ML estimates for possibly hypothetical materials.

ML-DFT-r2SCAN gives monoclinic La$_8$TaPd$_2$ (space group C2/m, monoclinic) a formation enthalpy of -0.21 eV/atom.
ML-DFT-r2SCAN gives Ra4GaO (space group P21/m) a formation enthalpy of -0.92 eV/atom.
ML-DFT-r2SCAN predicts that triclinic ZrVTeAsO$_6$ (space group P$\bar{1}$, triclinic) has a formation enthalpy of -2.18 eV/atom.
ML-DFT-r2SCAN gives monoclinic NbV$_2$W$_3$ (space group C2/m, monoclinic) a formation enthalpy of -0.02 eV/atom.
ML-r2SCAN+rVV10 gives Cs7AgTeSe7Cl8O16 (space group P21/m) a formation enthalpy of -1.25 eV/atom.
ML-revTPSS gives orthorhombic BaCa$_3$ (space group Pmmm, orthorhombic) a formation enthalpy of 0.03 eV/atom.
ML-r2SCAN+U+rVV10 predicts that YMnBO5 (space group P21/c) has a formation enthalpy of -2.84 eV/atom.
ML-DFT-HSE06 predicts that Ca3Th6MnC3N8 (space group C2, #5) has a formation enthalpy of -1.12 eV/atom.